ML-r2SCAN, quasi-harmonic to first order predicts that intermetallic ScAuIn [P63mc] has a mean linear thermal expansion coefficient at room temperature from r2SCAN of 13.5 ppm/K. ML-r2SCAN, quasi-harmonic to first order gives hafnium zirconium nitride (HfZrN) [P-3m1] a mean linear thermal expansion coefficient at room temperature from r2SCAN of 6.4 ppm/K.